# Neural-network predictions for known or invented materials (not calculations)

compound; space group; method; remark; result
Fe₃Zr gate electrode on Al₂O₃; -; ML-DFT (r2SCAN); "a learned potential made the glass; this method failed a lab check"; effective workfunction Φ_eff 3.86 eV
C₁₃H₁₃PO₂; No. 164; ML-r2SCAN+rVV10; -; electron effective mass 4.7 mₑ
Gd₂Cu(SeO₄)₂(TeO₃)₂; No. 2; ML-r2SCAN and HSE06; -; high-frequency dielectric constant ε∞ 3.42
HfSe₃(001) with a ZrN(100) overlayer; -; ML-r2SCAN+rVV10 with HSE06 band edges; this method failed a lab check; n-type SBH 0.22 eV